ML estimates.

ML-r2SCAN run on Pb7Cu8WHo8 (space group Fmm2, orthorhombic) (remark: 4f levels left out) finished: predicted band gap = 0.00 eV
ML-HSE06 run on BaZn2Si2O7 (space group Cmcm), P on Si's site (remark: further charges may be stable) finished: transition level above valence band (+1/0) = 5.04 eV
ML-r2SCAN+rVV10 with HSE06 band edges run on Cmc21 SrBi2Ta2O9(100) on P21/c TaON(111) finished: valence offset (film less substrate) = -0.95 eV
ML-r2SCAN+rVV10 run on TlMnO4H2 (space group Pc, monoclinic) finished: bulk modulus = 51.4 GPa
ML-r2SCAN run on Mn8In8Ni14Ru2SeN7 (space group P-3m1) finished: mean linear thermal expansion at 300 K = 12.6 ppm/K
ML-r2SCAN, quasi-harmonic to first order run on dicobalt silicide (space group I4/mcm, tetragonal) finished: mean linear thermal expansion at 300 K by r2SCAN = 11.3 10⁻⁶/K
ML-HSE06 run on PdBa2F6 (space group Cmce, orthorhombic) finished: electronic permittivity = 2.36
ML-r2SCAN+U run on NiVB2O6 (space group P-1, triclinic), (100) surface finished: surface energy = 0.87 J/m²
ML-r2SCAN run on ScRh deposited on beryllium telluride (001) finished: interface energy = 0.56 J/m²
ML-r2SCAN+rVV10 run on ZnPbK (space group Pnma, orthorhombic) finished: predicted band gap = 0.00 eV
ML-r2SCAN+D3 run on a-GeSiTe (atomic ratio Ge:Si:Te = 18:14:68) (remark: a learned potential made the glass) finished: formation energy = 0.05 eV/atom
ML-r2SCAN run on Mo3Bi on amorphous HfSiO4 (remark: a learned potential made the glass) finished: unrelaxed work of separation = 0.29 J/m²
ML-r2SCAN+rVV10 run on ZrScSr2O6 (space group C2/m, monoclinic) finished: predicted band gap = 0.00 eV
ML-r2SCAN+rVV10 with HSE06 band edges run on magnesium(10-10)/monolayer antimony telluride junction (remark: this method failed a lab check) finished: electron barrier = -0.43 eV
ML-r2SCAN run on Nb12RuBi3O36 (space group Pm, monoclinic) finished: bulk modulus = 101 GPa
ML-r2SCAN with HSE06 band edges run on Sc5Si3 deposited on 3C-SiC(110) (remark: this method failed a lab check) finished: electron barrier = 0.41 eV
ML-GW (G₀W₀@r2SCAN) run on ReRb2O3F3 (space group P3m1, trigonal) finished: predicted band gap = 6.93 eV
ML-r2SCAN+rVV10 run on NaCaSc5O6(OH)6·5H2O (space group P-1, triclinic) finished: mean electron effective mass = 3.0 electron masses
ML-r2SCAN run on ZnEu (space group Pm-3m, cubic), (110) surface finished: work function = 2.91 eV
ML-HSE06 run on Y2Ge2S5Se2 (space group I4/mmm, tetragonal), tantalum substitutional on yttrium (TaY) (remark: further charges may be stable) finished: transition level above valence band (0/-1) = 2.01 eV
ML-r2SCAN with HSE06's shift run on amorphous Sr94W6 oxide (remark: a learned potential made the glass; this method failed a lab check) finished: predicted Tauc gap = 3.78 eV
ML-r2SCAN+rVV10 with HSE06 band edges run on palladium tetrafluoride (100) (Fdd2)/InGaAs2(001) (P-4m2) [zincblende (100)] heterostructure finished: valence offset (film less substrate) = -1.92 eV
ML-r2SCAN+rVV10 run on a-BC:H (39 at.% B, 59 at.% C and 2 at.% H, 2.493 g/cc) (remark: a learned potential made the glass) finished: Young's modulus = 334 GPa
ML-r2SCAN run on a-Zr12.4La10.9Al10.6Nb2.6O63.5 (remark: a learned potential made the glass) finished: static dielectric constant = 20.0